Learned estimates of DFT results for real and hypothetical materials (not calculations)

[ML-r2SCAN+U] magnesium iron selenide (MgFe2Se4) (#123), single Fe ↔ Mg site swap, charge: 0: energy cost of swapping two nearby atoms = 0.44 eV
[ML-r2SCAN with HSE06 band edges] TiAl3/Ge(001) stack (remark: this method failed a lab check): Schottky barrier height for electrons = 0.43 eV